# Machine-learning estimates (not simulated directly)

When Cm ScAl3N4(010) [wurtzite (11-20)] on Cmcm InVO4(011) is calculated with ML-r2SCAN+rVV10 with HSE06 band edges, the VBO (ScAl3N4 − InVO4) is 1.52 eV. We ran ML-r2SCAN+rVV10 with HSE06 band edges on a tetragonal MgF2(100)/rhombohedral Sb2Te2Se(0001) junction and found that its VBO (MgF2 − Sb2Te2Se) is -6.60 eV. We ran ML-r2SCAN+rVV10 with HSE06 band edges on an orthorhombic AlGaN2(010) [wurtzite (10-10)]/tetragonal CdSnP2(101) junction and found that its VBO (AlGaN2 − CdSnP2) is -1.60 eV. When Cmce P(010) on R-3c Cr2O3(0001) is calculated with ML-r2SCAN+rVV10 with HSE06 band edges, the VBO (P − Cr2O3) is 1.90 eV. We ran ML-r2SCAN+rVV10 with HSE06 band edges on a rock-salt KF(100)/cubic CuI(111)A junction, lattice match 3 and found that its VBO (KF − CuI) is -3.87 eV. When an orthorhombic BaZnF4(110)/hexagonal GaS(0001) junction is calculated with ML-r2SCAN+rVV10 with HSE06 band edges, the VBO (BaZnF4 − GaS) is -2.35 eV. We ran ML-r2SCAN+rVV10 with HSE06 band edges on a trigonal SrZn2P2(0001)/X1-La2SiO5(010) junction, lattice match 2 and found that its VBO (SrZn2P2 − La2SiO5) is 3.14 eV. We ran ML-r2SCAN+rVV10 with HSE06 band edges on a tetragonal Si3Ge(210) [diamond structure (310)]/perovskite CaSnO3(100) junction, lattice match 2 and found that its VBO (Si3Ge − CaSnO3) is 3.76 eV. When a hexagonal LaSeF(10-10)/cubic CdS(110) junction is calculated with ML-r2SCAN+rVV10 with HSE06 band edges, the VBO (LaSeF − CdS) is 0.41 eV. When a monoclinic ZnWO4(010)/orthorhombic Sr2PdO3(001) junction is calculated with ML-r2SCAN+rVV10 with HSE06 band edges, the VBO (ZnWO4 − Sr2PdO3) is -2.57 eV. When a cubic MgAl2O4(100)/hexagonal MoSe2(0001) junction, lattice match 2 is calculated with ML-r2SCAN+rVV10 with HSE06 band edges, the VBO (MgAl2O4 − MoSe2) is -3.38 eV. When a zinc-blende BeTe(110)/cubic TiNiSn(110) junction, lattice match 2 is calculated with ML-r2SCAN+rVV10 with HSE06 band edges, the VBO (BeTe − TiNiSn) is -0.72 eV. When R-3m NaScO2(10-14) on Pnma LaYO3(001) is calculated with ML-r2SCAN+rVV10 with HSE06 band edges, the VBO (NaScO2 − LaYO3) is -0.40 eV. When a cubic BaSnO3(100)/β-NaN3(01-12) junction is calculated with ML-r2SCAN+rVV10 with HSE06 band edges, the VBO (BaSnO3 − NaN3) is -0.41 eV. We ran ML-r2SCAN+rVV10 with HSE06 band edges on a cubic HfPdSn(110)/orthorhombic Na3AgO2(112) junction and found that its VBO (HfPdSn − Na3AgO2) is 1.40 eV. We ran ML-r2SCAN+rVV10 with HSE06 band edges on a cubic Bi4Si3O12(110)/cubic SrTiO3(110) junction and found that its VBO (Bi4Si3O12 − SrTiO3) is -0.13 eV. We ran ML-r2SCAN+rVV10 with HSE06 band edges on F-43m GaP(110) on Cmc21 Bi2SiO5(110), fit 2 and found that its VBO (GaP − Bi2SiO5) is 2.04 eV. When an orthorhombic FeP2(001)/cubic BaSnO3(100) junction is calculated with ML-r2SCAN+rVV10 with HSE06 band edges, the VBO (FeP2 − BaSnO3) is 2.03 eV. We ran ML-r2SCAN+rVV10 with HSE06 band edges on I41/amd YPO4(110) on F-43m ZnTe(110) and found that its VBO (YPO4 − ZnTe) is -3.84 eV. When an orthorhombic SnS(100)/trigonal MgBr2(0001) junction is calculated with ML-r2SCAN+rVV10 with HSE06 band edges, the VBO (SnS − MgBr2) is 3.32 eV. When a β-Lu2Si2O7(010)/trigonal SrMg2As2(0001) junction is calculated with ML-r2SCAN+rVV10 with HSE06 band edges, the VBO (Lu2Si2O7 − SrMg2As2) is -3.85 eV. When F-43m AlAs(110) on Pbcn MgNb2O6(010), fit 2 is calculated with ML-r2SCAN+rVV10 with HSE06 band edges, the VBO (AlAs − MgNb2O6) is 3.67 eV. We ran ML-r2SCAN+rVV10 with HSE06 band edges on a fluorite-type HgF2(111)/tetragonal Ba2ZnN2(001) junction and found that its VBO (HgF2 − Ba2ZnN2) is -2.48 eV. We ran ML-r2SCAN+rVV10 with HSE06 band edges on a perovskite GdScO3(100)/zinc-blende AlSb(110) junction (remark: 4f levels left out) and found that its VBO (GdScO3 − AlSb) is -3.25 eV.